Surrogate-model predictions

## film of BeO(11-20) on BeF2(10-11)
estimated r2SCAN+rVV10 results
W_sep: 0.7 J/m2

## film of PtCoO2(0001) on Ir3Ge7(110)
estimated r2SCAN+rVV10 results
W_sep: 4.7 J/m2

## Cu(001) on IrO2(110) (rutile structure)
estimated r2SCAN+rVV10 results
remark: this method has passed no lab check, and failed one on pairs that react
W_sep: 2.5 J/m2

## film of CoSi(111) on FeRh(100)
estimated r2SCAN+rVV10 results
W_sep: 4.2 J/m2

## film of AlB2-type YSi2(11-20) on Mg(0001)
estimated r2SCAN+rVV10 results
W_sep: 1.3 J/m2

## film of TiH2(112) on YSe(100)
estimated r2SCAN+rVV10 results
W_sep: 1.1 J/m2

## film of LaRh2(100) on Pt(100)
estimated r2SCAN+rVV10 results
W_sep: 4.4 J/m2

## film of YAg(100) on YNi2(111)
estimated r2SCAN+rVV10 results
W_sep: 2.9 J/m2

## C2/m TaTe2(20-1) on Ibam SiS2(100)
estimated r2SCAN+rVV10 results
remark: this method failed a lab check: work of separation
W_sep: 0.2 J/m2

## I-43d Y2C3(100) on P4/nmm CaHI(001)
estimated r2SCAN+rVV10 results
remark: this method failed a lab check: work of separation
W_sep: 0.4 J/m2

## film of WSe2(0001) on CuAlTe2(110)
estimated r2SCAN+rVV10 results
W_sep: 0.2 J/m2

## film of Pb(111) on IrO2(110)
estimated r2SCAN+rVV10 results
W_sep: 1.9 J/m2

## film of CuAlTe2(110) on KI(100)
estimated r2SCAN+rVV10 results
W_sep: 0.2 J/m2

## film of CuAu(101) on V-terminated A15-type V3Si(001)
estimated r2SCAN+rVV10 results
remark: this method has passed no lab check, and failed one on pairs that react
W_sep: 3.1 J/m2

## film of Gd2BiO2(001) on Ge(100)
estimated r2SCAN+rVV10 results
remark: this method failed a lab check: work of separation
W_sep: 2.6 J/m2

## film of ScPt3(111) on Hf2S(0001)
estimated r2SCAN+rVV10 results
W_sep: 4.8 J/m2